Estimates, from a fitted model

For each compound: ML-estimated bandgap [eV]; ML-estimated characteristic Debye temperature [kelvin]; ML-estimated low-frequency dielectric constant; ML-estimated formation energy [eV/atom]
InSb0.98As0.02 0.17, 207, 16.9, -0.16
Cu10Zn2Sb4Te13 0.63, 199, 17.3, -0.19
ZrAs2S2.4O3.6 2.89, 267, 14.2, -1.56
Ir0.5Co0.5O2 0.68, 441, 15.5, -0.95
AgGa0.4In0.6Se2 (I-42d) 1.47, 180, 10.0, -0.48
Cs5Bi(AsS3)4 1.92, 150, 10.9, -0.74
Ca2PdO4 1.63, 456, 11.8, -2.21
Nd3Mo(BrSe2)3 (P6_3/m) 1.54, 197, 16.4, -1.61
H0.05Li0.95Bi3Cl2O4 3.30, 217, 30.3, -1.47
ZnRh1.8Co0.2Si4S6 1.59, 412, 14.8, -0.73
BaScLiS3 2.83, 337, 16.3, -2.16
K2BaSn3Se8 1.92, 158, 11.7, -0.97
SrCa2Ti2H14 2.29, 504, 13.3, -0.45
Cs2TiB4S9 2.04, 233, 10.3, -0.98
Cs1.94Rb0.06NaVCl6 2.63, 189, 6.6, -2.03
Sn0.87Co0.13O2 (P42/mnm) 3.32, 541, 13.0, -1.88
TlIn0.96Ga0.04P2Se6 1.94, 152, 16.7, -0.36
Y5Nb2S12 1.37, 347, 19.6, -1.93
KLaSiS4 3.86, 241, 11.0, -1.71
Sr1.76La0.001TiO2.239 0.79, 397, 16.4, -2.73
Sr4CoSbO8 1.76, 415, 13.1, -2.59
Sn2HN3 2.03, 428, 14.2, -0.02
CsZr0.4W1.6O6 3.52, 283, 24.4, -2.50
YNdV2O8 3.56, 423, 11.4, -3.17